Estimated by a model fitted to DFT

monoclinic HfO2 [P21/c], substitutional O on the Hf site in the first coordination shell of one Cu atom in place of a host Hf atom
functional: estimated HSE06
complex binding energy, Cu_Hf(-3) + O_Hf(-4) → Cu_Hf–O_Hf(-7): -1.19 eV

4H-SiC, In on interstitial sites, q = +1
functional: ML-r2SCAN
rate-limiting migration barrier: 2.22 eV